A fitted model's guesses (not simulated directly)

crystal, symmetry, theory, unscreened plasma energy (minimum over polarisation directions) [eV]
La2RhPtSi4, Amm2, ML-r²SCAN, 2.65